Learned estimates of DFT results for real and hypothetical materials.

- two-layer HfSe3 slab: ML-r²SCAN+rVV10 (remark: this method failed a lab check) separation energy per unit area 0.339 J m-2
- two-layer DyOBr slab: ML-r²SCAN+rVV10 (remark: this method failed a lab check) separation energy per unit area 0.270 J m-2
- two-layer CaBi2O4 slab: ML-r²SCAN+rVV10 (remark: this method failed a lab check) separation energy per unit area 0.364 J m-2
- two-layer TaNi2S2 slab: ML-r²SCAN+rVV10 (remark: this method failed a lab check) separation energy per unit area 0.379 J m-2
- bilayer NiBr2: ML-r²SCAN+rVV10 (remark: this method failed a lab check) separation energy per unit area 0.220 J m-2
- bilayer CuC2NH2Br: ML-r²SCAN+rVV10 (remark: this method failed a lab check) separation energy per unit area 0.269 J m-2
- two-layer CaCl2O4 slab: ML-r²SCAN+rVV10 (remark: this method failed a lab check) separation energy per unit area 0.309 J m-2
- bilayer Al2Ge4O11: ML-r²SCAN+rVV10 (remark: this method failed a lab check) separation energy per unit area 0.335 J m-2